Rough figures, taken from calculations and perturbed at random

According to approximate HSE06, a Ca_Ga substitution paired with an O vacancy in beta-Ga2O3 has an equilibrium binding energy at the host's own trapped hole's level of 0.33 eV.